Estimated by a model fitted to DFT

TaO2(100) deposited on SrTe(100); ML-estimated r2SCAN+rVV10 (remark: this method failed a lab check: work of separation); work per unit area to separate the interface into two free surfaces 0.87 J/m^2
Fd-3m C(100) on Fm-3m KCl(110); ML-estimated r2SCAN+rVV10; work per unit area to separate the interface into two free surfaces 0.83 J/m^2
ZrMo2(100) deposited on Pt2Si3(10-10); ML-estimated r2SCAN+rVV10; work per unit area to separate the interface into two free surfaces 4.31 J/m^2
Os(0001) bonded to anti-CdI2-structured Nb2C(01−12); ML-estimated r2SCAN+rVV10 (remark: this method has passed no lab check, and failed one on pairs that react); reversible work per unit area to separate the interface into two free surfaces 4.27 J/m^2